| Compound | Space group | Functional | Phonon free energy at 50 K [meV per atom] |
|---|---|---|---|
| CaAsP | Pm | ML-r2SCAN | 34 |
| tetragonal Pd2Cu4Ga4ZnEr | P4/mmm | ML-r2SCAN | 26 |
| monoclinic PbInS3 | C2/m | ML-r2SCAN+rVV10 | 29 |
| monoclinic PuCaBa2O6 | C2/m | ML-r2SCAN+U | 49 |